Estimated by a model fitted to DFT

Calculations on Pm-3m HoTl(100) on P63/mmc Co(0001) with surrogate r2SCAN+rVV10 yield a work of separation of 3.37 J m⁻².
With surrogate r2SCAN+rVV10, we obtain for hexagonal NbSe2(0001) covered by hexagonal Hf(10-11) a work of separation of 2.96 J m⁻².
Calculations on orthorhombic SrSn(010) covered by face-centered cubic Ag(110) with surrogate r2SCAN+rVV10 yield a work of separation of 1.2 J m⁻².
Calculations on cubic InSb(100) covered by A15 Cr3Si(110) with surrogate r2SCAN+rVV10 (remark: this method failed a lab check: work of separation) yield a work of separation of 3.16 J m⁻².
With surrogate r2SCAN+rVV10, we obtain for Pm-3m Ca3BiN(110) on Pm-3m KMgH3(110) a work of separation of 0.67 J m⁻².
With surrogate r2SCAN+rVV10, we obtain for D0a Cu3Al(021) covered by orthorhombic Ni3B(010) a work of separation of 4.68 J m⁻².
Calculations on cubic AlAs(110) covered by cation-ordered rock-salt Li3NbO4(110) with surrogate r2SCAN+rVV10 yield a work of separation of 0.79 J m⁻².
With surrogate r2SCAN+rVV10, we obtain for orthorhombic NiSi(111) covered by cubic YSb(100) a work of separation of 1.99 J m⁻².
Calculations on cubic CoSi2(111) covered by tetragonal TiSb2(110) with surrogate r2SCAN+rVV10 yield a work of separation of 2.03 J m⁻².
With surrogate r2SCAN+rVV10, we obtain for L12 TmIn3(100) covered by cubic Ta3Al2C(100) a work of separation of 2.93 J m⁻².
With surrogate r2SCAN+rVV10, we obtain for R-3m NaScO2(10-14) on P42/mnm TiO2(100) a work of separation of 0.43 J m⁻².
Calculations on I41/amd YSi2(103) on P6/mmm ThNi2(10-10) with surrogate r2SCAN+rVV10 yield a work of separation of 4.09 J m⁻².
With surrogate r2SCAN+rVV10, we obtain for F-43m CuI(110) on I4/m Ba2CaWO6(110) a work of separation of 0.55 J m⁻².
With surrogate r2SCAN+rVV10, we obtain for tetragonal TaAs(103) covered by tetragonal WSi2(101) a work of separation of 2.09 J m⁻².
Calculations on cubic AlP(110) covered by orthorhombic SrSn(111) with surrogate r2SCAN+rVV10 (remark: this method failed a lab check: work of separation) yield a work of separation of 1.04 J m⁻².
Calculations on TiN(001) on a ScB2(10−11) substrate with surrogate r2SCAN+rVV10 (remark: this method has passed no lab check, and failed one on pairs that react) yield a work of separation of 2.06 J m⁻².
With surrogate r2SCAN+rVV10, we obtain for tetragonal TaMoN(001) covered by B2 LiTl(100) a work of separation of 1.35 J m⁻².
With surrogate r2SCAN+rVV10, we obtain for monoclinic PbTi3O7(100) covered by cubic CeO2(110) a work of separation of 1.49 J m⁻².
Calculations on Pm-3m TmTl(100) on I-4 ZnAl2Se4(100) with surrogate r2SCAN+rVV10 (remark: this method failed a lab check: work of separation) yield a work of separation of 2.02 J m⁻².
With surrogate r2SCAN+rVV10, we obtain for orthorhombic In4Se3(010) covered by cubic ScPt3(100) (remark: this method failed a lab check: work of separation) a work of separation of 1.39 J m⁻².
Calculations on Ag(001) on a V-terminated V3Si(001) substrate with surrogate r2SCAN+rVV10 (remark: this method has passed no lab check, and failed one on pairs that react) yield a work of separation of 2.5 J m⁻².
Calculations on body-centered cubic Li(110) covered by tetragonal Nb5Ge3(101) with surrogate r2SCAN+rVV10 yield a work of separation of 2 J m⁻².
With surrogate r2SCAN+rVV10, we obtain for tetragonal SnO2(100) covered by tetragonal MoO2(101) (remark: this method failed a lab check: work of separation) a work of separation of 2.42 J m⁻².
Calculations on P42/m PdS(001) on Fm-3m SrSe(100) with surrogate r2SCAN+rVV10 yield a work of separation of 0.86 J m⁻².